These calculated values have been blurred a little, so none is exact

Formula, Symmetry, Case, Method, Remark, Result
h-BN, P63/mmc, substitutional Mg on the B site with the Si_B substitutional defect as its nearest neighbour, approximate HSE06, the host may rearrange around Mg_B–Si_B(-1), 0/-1 thermodynamic level below the CBM 1 eV
bixbyite Sc2O3, -, Mg substituting for Sc next to Zr occupying one Sc site, approximate HSE06, -, distance of the 0/-2 level below the conduction band 0.3 eV
wurtzite GaN, -, 1NN complex of C on the Ga sublattice with the S_N substitutional defect, approximate HSE06, the host may rearrange around C_Ga–S_N(0), CBM-referenced depth of ε(+1/0) -0.02 eV
monoclinic ZrO2, -, one Si atom in place of a host Zr atom in the first coordination shell of N on the O sublattice, approximate HSE06, N_O–Si_Zr(+5) can rearrange into a lower defect; N_O–Si_Zr(+5) may not be converged; N_O–Si_Zr(+4) has rearranged away from the named sites, distance of the +5/+4 level below the conduction band 4.42 eV
rock-salt MgO, -, missing Mg atom beside a vacancy on the Mg site, approximate HSE06, v_Mg–v_Mg(-4) may not be converged, transition level below conduction band (-3/-4) 4.43 eV
"zircon, ZrSiO4", -, V_O-V_O pair, approximate HSE06, -, -2/-3 transition level relative to the CBM (downward) 0.95 eV
silicon, -, "bismuth atom occupying a silicon site next to an extra, interstitial carbon atom", approximate HSE06, the host may rearrange around Bi_Si–C_i(0), transition level below conduction band (+1/0) 0.37 eV
α-Al2O3, -, O_i interstitial, approximate HSE06, the host may rearrange around O_i(+2), transition level below conduction band (+2/+1) 7.84 eV